At the ML-DFT (r2SCAN) level, Ga0.24Si0.47Sb0.29 glass (remark: a learned potential made the glass) shows a dielectric constant κ (static) of 19.1.
At the ML-DFT (r2SCAN) level, amorphous N45Hf29Si26 oxynitride with 28% N (remark: a learned potential made the glass) shows a dielectric constant κ (static) of 12.5.
At the ML-DFT (r2SCAN) level, amorphous Si95Ba5 oxynitride with 17% N (remark: a learned potential made the glass) shows a dielectric constant κ (static) of 5.19.
At the ML-DFT (r2SCAN) level, amorphous Zn53Fe34Hf13 oxide (remark: a learned potential made the glass) shows a dielectric constant κ (static) of 15.2.
At the ML-DFT (r2SCAN) level, B0.53Al0.24Li0.23O1.27 glass (remark: a learned potential made the glass) shows a dielectric constant κ (static) of 5.47.
According to ML-DFT (r2SCAN), amorphous Hf40Te34Se26 (remark: a learned potential made the glass) has a dielectric constant κ (static) of 19.3.
At the ML-DFT (r2SCAN) level, Ta0.9Bi0.1O2.4 glass (remark: a learned potential made the glass) shows a dielectric constant κ (static) of 20.4.
According to ML-DFT (r2SCAN), hafnium scandium niobium oxynitride glass (Sc/(Hf+Sc+Nb) = 0.13, Nb/(Hf+Sc+Nb) = 0.11, N/(N+O) = 0.05) (remark: a learned potential made the glass) has a dielectric constant κ (static) of 20.7.
At the ML-DFT (r2SCAN) level, amorphous C31Si29H25Nb15 at 2.286 g/cm³ (remark: a learned potential made the glass) shows a dielectric constant κ (static) of 12.2.
At the ML-DFT (r2SCAN) level, Sb0.03Se0.97 glass (remark: a learned potential made the glass) shows a dielectric constant κ (static) of 8.9.
At the ML-DFT (r2SCAN) level, amorphous Lu58Al31Hf11 oxide (remark: a learned potential made the glass) shows a dielectric constant κ (static) of 13.7.
According to ML-DFT (r2SCAN), Sn0.56Zn0.31Al0.13O1.625 glass (remark: a learned potential made the glass) has a dielectric constant κ (static) of 13.9.
At the ML-DFT (r2SCAN) level, amorphous Ga94Zn6 oxide (remark: a learned potential made the glass) shows a dielectric constant κ (static) of 11.3.
At the ML-DFT (r2SCAN) level, silicon aluminum barium oxynitride glass (Al/(Si+Al+Ba) = 0.27, Ba/(Si+Al+Ba) = 0.05, N/(N+O) = 0.07) (remark: a learned potential made the glass) shows a dielectric constant κ (static) of 5.56.
According to ML-DFT (r2SCAN), amorphous Mo82Cu10La8 oxynitride with 52% N (remark: a learned potential made the glass) has a dielectric constant κ (static) of 22.5.
At the ML-DFT (r2SCAN) level, As0.15Se0.49S0.36 glass (remark: a learned potential made the glass) shows a dielectric constant κ (static) of 7.47.
According to ML-DFT (r2SCAN), silicon strontium oxynitride glass (Sr/(Si+Sr) = 0.33, N/(N+O) = 0.06) (remark: a learned potential made the glass) has a dielectric constant κ (static) of 7.6.
According to ML-DFT (r2SCAN), hafnium zirconium aluminum silicon oxynitride glass (Zr/(Hf+Zr+Al+Si) = 0.17, Al/(Hf+Zr+Al+Si) = 0.1, Si/(Hf+Zr+Al+Si) = 0.05, N/(N+O) = 0.27) (remark: a learned potential made the glass) has a dielectric constant κ (static) of 21.2.
At the ML-DFT (r2SCAN) level, Zn0.55Ba0.32Zr0.13O1.13 glass (remark: a learned potential made the glass) shows a dielectric constant κ (static) of 15.0.
At the ML-DFT (r2SCAN) level, Zn0.5Hf0.21Ge0.19Sn0.1O1.5 glass (remark: a learned potential made the glass) shows a dielectric constant κ (static) of 13.9.
At the ML-DFT (r2SCAN) level, amorphous Hf67Y20La13 oxide (remark: a learned potential made the glass) shows a dielectric constant κ (static) of 20.0.
According to ML-DFT (r2SCAN), Ga0.64Hf0.18In0.14Zr0.04O1.61 glass (remark: a learned potential made the glass) has a dielectric constant κ (static) of 13.8.
According to ML-DFT (r2SCAN), Zn0.69Ga0.18Si0.13O1.22 glass (remark: a learned potential made the glass) has a dielectric constant κ (static) of 11.0.
At the ML-DFT (r2SCAN) level, In0.09Ga0.09Ge0.49Te0.33 glass (remark: a learned potential made the glass) shows a dielectric constant κ (static) of 25.7.